Estimated by a model fitted to DFT

ML-predicted HSE06 hybrid DFT run on alpha-Al₂O₃, O on the Al site adjacent to an O vacancy (OAl–VO) finished: binding energy E_b (O_Al⁰ + V_O⁺² -> (O_Al–V_O)⁺², positive means attraction) = 1.88 eV
estimated HSE06 hybrid DFT run on β-Ga₂O₃ in C2/m, No. 12, Ga-site Ag adjacent to Ga-site Be (AgGa–BeGa) finished: binding energy E_b (Ag_Ga⁰ + Be_Ga⁰ -> (Ag_Ga–Be_Ga)⁰, positive means attraction) = 0.73 eV
ML-HSE06 hybrid DFT run on diamond cubic Si in Fd-3m, Al on Si's site next to interstitial Mn finished: binding energy E_b (Al_Si⁻¹ + Mnᵢ⁺² -> (Al_Si–Mnᵢ)⁺¹, positive means attraction) = 1.2 eV
surrogate HSE06 hybrid DFT run on hafnon (HfSiO₄), Si-site Cu adjacent to Hf-site Mo (CuSi–MoHf) finished: binding energy E_b (Cu_Si⁻³ + Mo_Hf⁻² -> (Cu_Si–Mo_Hf)⁻⁵, positive means attraction) = -1.51 eV
ML-HSE06 hybrid DFT run on hexagonal BN, N-site C adjacent to B-site Li (CN–LiB) finished: binding energy E_b (C_N⁰ + Li_B⁻¹ -> (C_N–Li_B)⁻¹, positive means attraction) = 1.2 eV
ML-HSE06 hybrid DFT run on HfO2 in Pca21, Re on Hf's site next to interstitial Mn finished: binding energy E_b (E_F = E_v + E_g/2, positive means attraction) = 0.53 eV
ML-predicted HSE06 hybrid DFT run on diamond (C), Be on a lattice site adjacent to a Co interstitial (Be_C–Coᵢ) finished: binding energy E_b (neutral defects, positive means attraction) = 5.86 eV
ML-HSE06 hybrid DFT run on quartz (SiO₂) in P3₂21, No. 154, Si-site Na adjacent to a N interstitial (Na_Si–Nᵢ) finished: binding energy E_b (Na_Si⁰ + Nᵢ⁺¹ -> (Na_Si–Nᵢ)⁺¹, positive means attraction) = 3.76 eV
ML-estimated HSE06 hybrid DFT run on ordered Hf₀.₅Zr₀.₅O₂ in Pc, No. 7, Zr-site Ge adjacent to Zr-site In (GeZr–InZr), an ordered alloy finished: binding energy E_b (Ge_Zr⁰ + In_Zr⁻¹ -> (Ge_Zr–In_Zr)⁻¹, positive means attraction) = 0.19 eV
estimated HSE06 hybrid DFT run on wurtzite ZnO in P63mc, S on O's site next to interstitial F finished: binding energy E_b (S_O⁰ + Fᵢ⁻¹ -> (S_O–Fᵢ)⁻¹, positive means attraction) = 0.15 eV
estimated HSE06 hybrid DFT run on GaAs, Ga-site Be adjacent to Ga-site Sr (BeGa–SrGa) finished: binding energy E_b (Be_Ga⁻¹ + Sr_Ga⁰ -> (Be_Ga–Sr_Ga)⁻¹, positive means attraction) = 0.37 eV
estimated HSE06 hybrid DFT run on 2H-WSe₂, Se-site As adjacent to a K interstitial (As_Se–Kᵢ) finished: binding energy E_b (As_Se⁻¹ + Kᵢ⁺¹ -> (As_Se–Kᵢ)⁰, positive means attraction) = 0.47 eV
estimated HSE06 hybrid DFT run on hexagonal La2O3 in P-3m1, F on O's site next to Nb on La's site finished: binding energy E_b (neutral defects, positive means attraction) = 0.43 eV
ML-HSE06 hybrid DFT run on monoclinic ZrO₂ in P2₁/c, No. 14, Zr-site Sc adjacent to a Cl interstitial (Sc_Zr–Clᵢ) finished: binding energy E_b (neutral defects, positive means attraction) = 2.43 eV
ML-predicted HSE06 hybrid DFT run on Cu₂O in Pn-3m, No. 224, Cu-site In adjacent to Cu-site Si (InCu–SiCu) finished: binding energy E_b (In_Cu⁰ + Si_Cu⁺¹ -> (In_Cu–Si_Cu)⁺¹, positive means attraction) = 0.17 eV
ML-predicted HSE06 hybrid DFT run on cubic BAs in F-43m, No. 216, B-site Be adjacent to B-site Ge (BeB–GeB) finished: binding energy E_b (E_F = E_v + E_g/2, positive means attraction) = 0.44 eV